Machine-learning estimates, not calculations

crystal  system  method  remark  result
HfO2  -1 state of O-site P with an adjacent O vacancy, polar orthorhombic  ML-r2SCAN  -  migration barrier 2.86 eV
4H-SiC  nearest-neighbour configuration of substitutional Sb on the C site and O substituting for C  ML-HSE06  -  binding energy (positive if they attract) (O_C(0) + Sb_C(+1) → O_C–Sb_C(+1)) 1.38 eV
corundum (Al₂O₃)  vanadium interstitial neighboring P at the O position  estimated HSE06  shallow levels aren't counted  transition level (+4/+3) below E_c 6.73 eV